Formula & Symmetry & Functional & Phonon-limited resistivity at 300 K [μΩ cm] \\
\hline
ScTiAu$_4$Al$_2$ & P4/mmm, tetragonal & ML-DFT (r2SCAN) & 40.1 \\